Values estimated by a neural network for materials that may not exist (not calculations):

According to ML-r²SCAN+rVV10, Be3Cd2H4NF11 (P1, triclinic) has a formation energy from the elements of -2.4 eV/atom.
At the ML-HSE level, Cs3LaV2O8 (P63/mmc) shows a predicted bandgap of 5.1 eV.